Task: estimate the ML-r2SCAN meta-GGA result for ScNi12B6 (Cmc21).
Answer: Fermi-level density of states 0.46 per eV per atom

Q: What does ML-r2SCAN meta-GGA give for MnCrGe<sub>5</sub>Pt<sub>3</sub>RhN (P3)?
A: The Fermi-level density of states is 0.29 per eV per atom.

Q: What does ML-r2SCAN meta-GGA give for Ag<sub>2</sub>Ru<sub>4</sub>CsAs<sub>2</sub> (P4/mmm)?
A: The Fermi-level density of states is 0.55 per eV per atom.

Q: What does ML-r2SCAN meta-GGA give for Zr3Pd2Zn7 (R-3m)?
A: The Fermi-level density of states is 0.50 per eV per atom.

Task: estimate the ML-r2SCAN meta-GGA result for Pd<sub>2</sub>Ag<sub>3</sub>MgSrBa<sub>14</sub> (Amm2).
Answer: Fermi-level density of states 0.8 per eV per atom

Q: What does ML-r2SCAN meta-GGA give for Pt4Au5 (I4/mmm)?
A: The Fermi-level density of states is 0.6 per eV per atom.

Task: estimate the ML-r2SCAN meta-GGA result for Pt<sub>9</sub>Mn<sub>2</sub>Sb (P4/mmm).
Answer: Fermi-level density of states 0.6 per eV per atom

Q: What does ML-r2SCAN meta-GGA give for Pd<sub>4</sub>YSr<sub>3</sub> (P4/mmm)?
A: The Fermi-level density of states is 0.38 per eV per atom.